## NbTi6Ta2Te6Se12 [Imma]
ML-r²SCAN+rVV10 results
volume-specific absorption cross-section σ_abs/V of a small sphere in H₂O (400–700 nm): 14.6 μm²/μm³

## NiCrSe3 [P21/m]
ML-r²SCAN+rVV10 results
volume-specific absorption cross-section σ_abs/V of a small sphere in H₂O (400–700 nm): 16.7 μm²/μm³

## IrSn3Si [C2/m]
ML-r2SCAN results
volume-specific absorption cross-section σ_abs/V of a small sphere in H₂O (400–700 nm): 9.8 μm²/μm³

## Ag5Si [P-62m]
ML-r2SCAN results
volume-specific absorption cross-section σ_abs/V of a small sphere in H₂O (400–700 nm): 19.2 μm²/μm³

## Au4NbZr3 [P4mm]
ML-r2SCAN results
volume-specific absorption cross-section σ_abs/V of a small sphere in H₂O (400–700 nm): 11.8 μm²/μm³

## Hf4Ti3Nb3Sb2Se3 [P4/m]
ML-r2SCAN results
volume-specific absorption cross-section σ_abs/V of a small sphere in H₂O (400–700 nm): 14.4 μm²/μm³

## BiMgLaAl [Pmmm]
ML-r2SCAN results
volume-specific absorption cross-section σ_abs/V of a small sphere in H₂O (400–700 nm): 14.6 μm²/μm³

## YbBiTe3 [Cmcm]
ML-r²SCAN+rVV10 results
volume-specific absorption cross-section σ_abs/V of a small sphere in H₂O (400–700 nm): 8.79 μm²/μm³

## Tl4KF12 [Im-3]
ML-r2SCAN results
volume-specific absorption cross-section σ_abs/V of a small sphere in H₂O (400–700 nm): 3.15 μm²/μm³

## Ga3NiBa [Cmcm]
ML-r2SCAN results
volume-specific absorption cross-section σ_abs/V of a small sphere in H₂O (400–700 nm): 18.9 μm²/μm³

## Zr2Au [Cmcm]
ML-r2SCAN results
volume-specific absorption cross-section σ_abs/V of a small sphere in H₂O (400–700 nm): 15.5 μm²/μm³

## Ni2Ta3 [Cmmm]
ML-r2SCAN results
volume-specific absorption cross-section σ_abs/V of a small sphere in H₂O (400–700 nm): 12.7 μm²/μm³

## Sc5B6 [Cmmm]
ML-r2SCAN results
volume-specific absorption cross-section σ_abs/V of a small sphere in H₂O (400–700 nm): 18.4 μm²/μm³

## Cu3SrBa [C2/c]
ML-r2SCAN results
volume-specific absorption cross-section σ_abs/V of a small sphere in H₂O (400–700 nm): 31.8 μm²/μm³

## Sr2ZnMgN [P21/m]
ML-r²SCAN+rVV10 results
volume-specific absorption cross-section σ_abs/V of a small sphere in H₂O (400–700 nm): 28.2 μm²/μm³

## GaAm6Se5 [C2/m]
ML-r2SCAN results
volume-specific absorption cross-section σ_abs/V of a small sphere in H₂O (400–700 nm): 18.7 μm²/μm³

## PtIn5Mg2 [Cmcm]
ML-r2SCAN results
volume-specific absorption cross-section σ_abs/V of a small sphere in H₂O (400–700 nm): 8.10 μm²/μm³

## HfPd5Nb [P4/mmm]
ML-r2SCAN results
volume-specific absorption cross-section σ_abs/V of a small sphere in H₂O (400–700 nm): 7.87 μm²/μm³

## PdAg3Sc3Se8 [R-3m]
ML-r²SCAN+rVV10 results
volume-specific absorption cross-section σ_abs/V of a small sphere in H₂O (400–700 nm): 11.1 μm²/μm³

## In3CoZr2 [Cmmm]
ML-r2SCAN results
volume-specific absorption cross-section σ_abs/V of a small sphere in H₂O (400–700 nm): 12.0 μm²/μm³

## Sn3Ir4La2Sb [P-4m2]
ML-r2SCAN results
volume-specific absorption cross-section σ_abs/V of a small sphere in H₂O (400–700 nm): 17.8 μm²/μm³

## In4RuBa [Pmma]
ML-r2SCAN results
volume-specific absorption cross-section σ_abs/V of a small sphere in H₂O (400–700 nm): 15.6 μm²/μm³

## Al5MnCr [P4/mmm]
ML-r2SCAN results
volume-specific absorption cross-section σ_abs/V of a small sphere in H₂O (400–700 nm): 13.1 μm²/μm³

## Ag5In3Ba2 [P-4m2]
ML-r2SCAN results
volume-specific absorption cross-section σ_abs/V of a small sphere in H₂O (400–700 nm): 26.0 μm²/μm³

## La6GeS4 [Cmcm]
ML-r²SCAN+rVV10 results
volume-specific absorption cross-section σ_abs/V of a small sphere in H₂O (400–700 nm): 28.0 μm²/μm³

## Cu5Ge [P-62m]
ML-r2SCAN results
volume-specific absorption cross-section σ_abs/V of a small sphere in H₂O (400–700 nm): 19.8 μm²/μm³

## O2Zn6In3 [R-3m]
ML-r2SCAN results
volume-specific absorption cross-section σ_abs/V of a small sphere in H₂O (400–700 nm): 9.6 μm²/μm³

## ordered HfW0.5Mo0.5N3 [P21/c]
ML-r2SCAN results
volume-specific absorption cross-section σ_abs/V of a small sphere in H₂O (400–700 nm): 9.3 μm²/μm³

## Hg2PdMg [Fm-3m]
ML-r2SCAN results
volume-specific absorption cross-section σ_abs/V of a small sphere in H₂O (400–700 nm): 18.0 μm²/μm³

## GaMn3Mg2 [R-3m]
ML-r2SCAN results
volume-specific absorption cross-section σ_abs/V of a small sphere in H₂O (400–700 nm): 17.8 μm²/μm³

## Pt7Zn11Hf [I-43m]
ML-r2SCAN results
volume-specific absorption cross-section σ_abs/V of a small sphere in H₂O (400–700 nm): 17.0 μm²/μm³

## Ba2LaGa3Sn4 [C2/m]
ML-r2SCAN results
volume-specific absorption cross-section σ_abs/V of a small sphere in H₂O (400–700 nm): 13.5 μm²/μm³